Machine-learning estimates, not calculations

ML-hybrid DFT (HSE06) gives the Mg_Al–Ba_Al complex in theta-aluminum(III) oxide a binding energy (positive if they attract) (Ba_Al(+1) + Mg_Al(0) → Ba_Al–Mg_Al(+1)) of 0.8 eV.